ML-r2SCAN meta-GGA predicts that triclinic SrMg2Ga4Sb5F37 in P-1 has an electronic permittivity by r2SCAN of 2.30.

ML-r2SCAN meta-GGA gives TiV8SiSn2 in Pm-3 a formation energy of -0.20 eV per atom.

ML-r²SCAN+rVV10 predicts that melt-quenched amorphous Ta17.1Ge12.2Zr1.2O69.5 (remark: a learned potential made the glass) has a formation energy of -2.56 eV/atom.

ML-r2SCAN meta-GGA predicts that trigonal potassium thallium beryllium fluoride (KTl3Be2F8) in P-3m1 has a hole mass of 3.7 m_e.

ML-DFT (PBEsol) predicts that hexagonal lutetium iron boride (LuFe4B) in P6/mmm has a resistivity at 300 K of 29.2 μΩ cm.

ML-HSE06 hybrid DFT gives rhombohedral ThMgAsN in R-3m an estimated band gap of 1.85 eV.

ML-r²SCAN+rVV10 gives Ba2LaAlS5 in Cmc21 (remark: without LO-TO splitting) a highest zone-center phonon frequency of 485 cm⁻¹.

ML-r2SCAN meta-GGA gives a-SiO2/a-HfO2 (oxide layer: 75% Th + 25% Ca) (remark: a learned potential made the glass; this method failed a lab check; the HfO2 is largely crystalline) a threshold shift of -0.536 V.

ML-r2SCAN meta-GGA predicts that monoclinic Y6SbC3 in P21/m has a plasma frequency of 1.41 eV.

ML-r²SCAN+rVV10 gives amorphous Si63Fe37 oxynitride with 54% N (remark: a learned potential made the glass) a formation energy of -1.62 eV/atom.

ML-r²SCAN+U predicts that TiCo2SbO6 in R3 (remark: without LO-TO splitting) has a highest zone-center phonon frequency of 700 cm⁻¹.

ML-HSE06 hybrid DFT predicts that a Mo-for-Ge substitution in tetragonal PdRhGeO6 in P42nm (remark: further charges may be stable) has a transition level above valence band (+1/0) of 0.99 eV.